ML-r2SCAN shifted to the HSE06 gap predicts that Sr2LaGaO5 [Ima2] has a refractive index at 589 nm of 1.93. ML-r2SCAN shifted to the HSE06 gap predicts that tetragonal BaCeF8Na2 [I-4m2, tetragonal] has a refractive index at 589 nm of 1.55. ML-r2SCAN+rVV10 shifted to the HSE06 gap predicts that C22H12S [P21] has a refractive index at 589 nm of 2.37. ML-r2SCAN shifted to the HSE06 gap gives orthorhombic O9Ta3Y [Pnma, orthorhombic] a refractive index at 589 nm of 2.23. ML-r2SCAN+rVV10 shifted to the HSE06 gap predicts that monoclinic Cl6NpTl2 [P21/c, monoclinic] has a refractive index at 589 nm of 1.92. ML-r2SCAN+rVV10 shifted to the HSE06 gap predicts that C24H10Br10Hg [P-1] has a refractive index at 589 nm of 2.02. ML-r2SCAN+rVV10 shifted to the HSE06 gap gives monoclinic Cs2Sc2Se6Zr [C2/m, monoclinic] a refractive index at 589 nm of 2.79. ML-r2SCAN shifted to the HSE06 gap + SOC gives hexagonal Cl7HgILi2 [P63, hexagonal] a refractive index at 589 nm of 2.12. ML-r2SCAN+rVV10 shifted to the HSE06 gap gives monoclinic ClF2InPb [P21/m, monoclinic] a refractive index at 589 nm of 2.16. ML-r2SCAN+rVV10 shifted to the HSE06 gap predicts that monoclinic Ba2NdPaS6 [P21/c, monoclinic] has a refractive index at 589 nm of 2.48. ML-r2SCAN+rVV10 shifted to the HSE06 gap predicts that RaGeF4 [C2] has a refractive index at 589 nm of 1.65. ML-r2SCAN shifted to the HSE06 gap predicts that rhombohedral F6GeSr [R-3, rhombohedral] has a refractive index at 589 nm of 1.40. ML-r2SCAN shifted to the HSE06 gap gives tetragonal O4OsRb4 [I4/m, tetragonal] a refractive index at 589 nm of 1.92. an ML model of an independent-particle absorption spectrum (r2SCAN, shifted to HSE06's gap) predicts that monoclinic Ga2Mo3O12 [P21/m, monoclinic] has a refractive index at 589 nm of 2.02. ML-r2SCAN+rVV10 shifted to the HSE06 gap predicts that orthorhombic BiInS5Sr2 [Cmc21, orthorhombic] has a refractive index at 589 nm of 2.81. ML-r2SCAN shifted to the HSE06 gap gives FeSiSb [P21/c] a refractive index at 589 nm of 5.36. ML-r2SCAN+rVV10 shifted to the HSE06 gap predicts that monoclinic Cl6Li2Pa [P21/c, monoclinic] has a refractive index at 589 nm of 1.75. ML-r2SCAN shifted to the HSE06 gap predicts that Sr2AgO2Br [R-3m] has a refractive index at 589 nm of 1.93. ML-r2SCAN+rVV10 shifted to the HSE06 gap predicts that RhPS4 [P-1] has a refractive index at 589 nm of 2.99. ML-r2SCAN shifted to the HSE06 gap + SOC gives tetragonal BeGa2S4 [I-4, tetragonal] a refractive index at 589 nm of 2.44. ML-r2SCAN shifted to the HSE06 gap predicts that olivine-type GeMg2Se4 has a refractive index at 589 nm of 2.66. ML-r2SCAN shifted to the HSE06 gap gives monoclinic As2K2O12Pb2SiTe [P21/c, monoclinic] a refractive index at 589 nm of 1.88. ML-r2SCAN+U shifted to the HSE06 gap predicts that NaHf(SO4)(OH) [P21/c] has a refractive index at 589 nm of 1.74. ML-r2SCAN+U+rVV10 shifted to the HSE06 gap predicts that monoclinic Cl6MnSn2 [C2/m, monoclinic] has a refractive index at 589 nm of 2.17. ML-r2SCAN+rVV10 shifted to the HSE06 gap gives monoclinic CeInTe2 [C2/m, monoclinic] a refractive index at 589 nm of 3.78. ML-r2SCAN shifted to the HSE06 gap gives GaKO8Si3 feldspar [P-1, triclinic] a refractive index at 589 nm of 1.54. ML-r2SCAN+rVV10 shifted to the HSE06 gap predicts that Cr9H13Cl5O5 [P21] has a refractive index at 589 nm of 2.10. ML-r2SCAN shifted to the HSE06 gap gives tetragonal Ba26NO26Tm [I4mm, tetragonal] a refractive index at 589 nm of 2.06. ML-r2SCAN+rVV10 shifted to the HSE06 gap predicts that orthorhombic BrH7N7Se [Pna21, orthorhombic] has a refractive index at 589 nm of 1.85. ML-r2SCAN+U+rVV10 shifted to the HSE06 gap gives rhombohedral Cl7Fr3Mn2 [R3m, rhombohedral] a refractive index at 589 nm of 1.78. ML-r2SCAN shifted to the HSE06 gap + SOC predicts that Ba2NiAlN3 [Pbca] has a refractive index at 589 nm of 2.89. ML-r2SCAN+rVV10 shifted to the HSE06 gap predicts that tetragonal Cl5ORb2Re [I4mm, tetragonal] has a refractive index at 589 nm of 1.89.